None of the values below was calculated or measured; each is a machine-learned estimate of what the named method would yield. Some random noise has been added.

If you need the relaxed separation work (lower of the values for leaving the impurity on the film or on the substrate) for an interface holding 4.1e14 chromium atoms per square centimetre between Au(001) and IrO$_2$(101) (remark: this method has passed no lab check, and failed one on pairs that react), ML-r2SCAN+rVV10 gives about 2.1 J/m².
Checked the ML-r2SCAN+rVV10 work of separation for an overlayer of Cu(001) on TiO2-terminated BaTiO$_3$(001) with 8.8 oxygen atoms per square nanometre at the buried interface (remark: this method failed a lab check: a work of adhesion's change between two substrates) and got 1.0 J/m².
ML-hybrid DFT (HSE06) | the complex formed by substitutional Mg and substitutional Au in diamond cubic Si (Fd$\bar{3}$m) | E$_{bind}$ (neutral pair from neutral constituents, positive if bound) | about 1.5 eV
With exchange and correlation described by ML-DFT (r2SCAN), the film-substrate work of separation (including relaxation, with the impurity remaining on the surface where it is more stable) for ZrSi(111) covered first with 1.4e15 silicon atoms per square centimetre and then with NiAl(110) (remark: not checked against measurements) is 2.1 J/m².
Evaluating the interfacial segregation energy (energy at the preferred interface site, taking the semiconductor interior as zero) for the B_Si substitutional defect at the plane of contact between Re and Si(111) (remark: an idealized interface) with ML-DFT (r2SCAN) gives about -0.84 eV.
ML-hybrid DFT (HSE06) puts the binding energy Eb for neutral defects (> 0 is attractive) for P on Cu's site next to interstitial Zn in Cu2O (Pn-3m) at 2.5 eV.
Property: E_bind (energy released on pairing) for neutral defects; system: a P–Mo defect pair (P_Ge–Moᵢ) in Ge; ML-hybrid DFT (HSE06) value: 0.74 eV.
As for Hf on Zr's site next to Ru on Si's site in ZrSiO4 (I41/amd), the binding energy (positive if they attract) (between neutral defects) with ML-hybrid DFT (HSE06) comes out at about 0.4 eV.
The ML-DFT (r2SCAN) number for the interfacial dopant segregation energy of the ZrAs/Si(111) heterointerface hosting indium on a host lattice site (remark: an idealized interface) is -1.4 eV.
Here the E_bind (neutral pair from neutral constituents, energy released on pairing) for Cr on C's site next to interstitial Ru in C (Fd-3m) is given by ML-hybrid DFT (HSE06) as 6.19 eV.
Result for Ru(0001) on SnO$_2$(110) with a sheet density of 3.1e14 aluminum atoms per cm² where the two meet (remark: not checked against measurements), ML-DFT (r2SCAN) level, separation energy per unit area (after relaxation, impurity kept on the side that minimizes the energy): 1.62 J/m².
Within the ML-hybrid DFT (HSE06) approximation, the binding energy of the added interstitial for the defect in Si made by adding an extra lithium atom between lattice sites to a vacancy whose nearest neighbours include one Zn (remark: all defects neutral) takes the value 1.6 eV.
According to ML-hybrid DFT (HSE06), the E_b (> 0 is attractive) for neutral defects for Al incorporated on the Si sublattice next to Se incorporated on the Ge sublattice in zincblende SiGe (ordered alloy structure) equals 2.03 eV.
Going by ML-DFT (r2SCAN), the impurity-modified work of separation for Mo(110) on La$_2$O$_3$(0001) with 3/4 ML of nitrogen trapped beneath the film (remark: not checked against measurements) should be 0.93 J/m².
We consider the Mg–Hf complex (Mg_{Ga}–Hf_{i}) in beta-gallium oxide, for which the ML-hybrid DFT (HSE06) binding energy (positive if they attract) (between neutral defects) is about 5.61 eV.
The entry for the dopant-decorated vacancy As2GaV in diamond cubic Si (Fd-3m, #227) (remark: all defects neutral) records the ML-hybrid DFT (HSE06) overall binding energy as 4.5 eV.
